Neural-network predictions for real and hypothetical materials (not calculations):

La<sub>2</sub>Te<sub>3</sub> [C2/m, No. 12], neutral vacant La site (VLa), La-rich / ML-r²SCAN+rVV10 / ΔE<sub>f</sub> 6.92 eV
Ga<sub>18</sub>ScB<sub>5</sub>N<sub>24</sub> (-1 1 1) [P1, No. 1] / ML-r2SCAN meta-GGA / surface energy σ 1.52 J m-2